ML estimates (not first-principles results):

When Ta12MoAl5C6 (space group P-62m, no. 189) is calculated with ML-PBEsol, the K0 is 214 GPa.
We ran ML-r²SCAN+rVV10 on a-Se-S-Sb-Te (34 at.% S, 22 at.% Sb and 4 at.% Te, balance Se) (remark: a learned potential made the glass) and found that its ρ is 4.24 g/cm3.
When the GaAs–Al0.75Ga0.25As0.9375Sb0.0625 heterointerface, strained to In0.1875Al0.8125As (001) is calculated with ML-HSE06 with spin–orbit coupling (remark: this method failed a lab check), the CBO (second layer relative to the first layer) is 0.36 eV.
When In0.25Al0.75As/Al0.0625Ga0.9375As on In0.25Al0.75P(001) is calculated with ML-HSE06 with spin–orbit coupling (remark: this method failed a lab check), the CBO (second layer relative to the first layer) is 0.09 eV.
When ordered Rb0.8Na1.2SrH2F2 (space group Immm, no. 71) is calculated with ML-r2SCAN, the mh is 3.12 m_0.
When amorphous silicon yttrium tantalum oxide (Si0.66Y0.28Ta0.06O1.89) is calculated with ML-r2SCAN (remark: a learned potential made the glass), the formation energy per atom (ΔEf) is -3.15 eV per atom.
We ran ML-r2SCAN on the Be_Cu–Cu_Be double antisite in Be2CuO3 (space group Immm, no. 71) (charge: 0) and found that its total energy change on exchanging the positions of two nearby atoms is 1.15 eV.
We ran ML-r²SCAN+D3 on a-S-Se-As-Si (30 at.% Se, 28 at.% As and 11 at.% Si, balance S) (remark: a learned potential made the glass) and found that its estimated gap without tail states is 2.07 eV.
We ran ML-r²SCAN+rVV10 on Ni(001) on MoB2(01−12) (rhombohedral MoB2 structure) (remark: this method failed a lab check) and found that its interface separation energy is 4.26 J/m2.
We ran ML-r2SCAN on Sr3Mn28Ga9Sn7 (space group F-43m, no. 216) and found that its shear elastic modulus is 42.4 GPa.
When MgGaO3 (space group R-3) is calculated with ML-r²SCAN+U, the conduction-band effective mass is 1.85 m_0.
When orthorhombic Ag2SO4(011) grown on tetragonal BaTiO3(210) is calculated with ML-r²SCAN+rVV10 with HSE06 band edges, the VBO (film relative to the substrate) is -0.48 eV.
We ran ML-r²SCAN+rVV10 on a-Mg-Fe-H (32 at.% Fe and 10 at.% H, balance Mg, mass density 2.323 g cm⁻³) (remark: a learned potential made the glass) and found that its formation energy per atom (E_form) is 0.23 eV per atom.
We ran ML-r2SCAN on Sc4Mg3Bi (space group C2/m, no. 12) and found that its E_f is -0.20 eV per atom.
We ran ML-r²SCAN and HSE06 on Sr2La2CuMnO8 (space group C2/m) and found that its ε_inf is 5.27.
When the (0001) surface of Ta2Mn3Fe (space group P-3m1) is calculated with ML-RPBE, the hydrogen adsorption energy calculated with the RPBE functional is -0.68 eV.
When the (100) surface of TlHg2SbPb (space group P4mm) is calculated with ML-r²SCAN+rVV10, the work function is 4.01 eV.
We ran ML-r2SCAN on the (100) surface of ScGaAl (space group Pnma) and found that its E_surf is 1.42 J/m2.
We ran ML-r2SCAN on NdYSc2O6 (space group P42mc) and found that its conduction-band effective mass is 1.58 m_0.
We ran ML-r2SCAN on the (10-10) facet of ordered CuIn0.5Al0.5O2 (space group P-3m1, no. 164) and found that its VBM depth below vacuum is 4.85 eV.
When amorphous W-B-Si alloy (12 at.% B and 5 at.% Si, balance W) is calculated with ML-r2SCAN (remark: a learned potential made the glass), the formation energy per atom (E_form) is 0.26 eV per atom.
We ran ML-HSE06 on the (210) facet of PbSnO4 (space group P2/c, no. 13) (from the bulk band edges) and found that its VBM depth below vacuum is 8.44 eV.
When a Sc5Si3 contact on Si(001) is calculated with ML-r²SCAN with HSE06 band edges (remark: this method failed a lab check), the n-type SBH is 0.16 eV.
When K2V3Fe2OF19 (space group P-1, no. 2) is calculated with ML-r²SCAN+U and HSE06, the ε_inf is 2.43.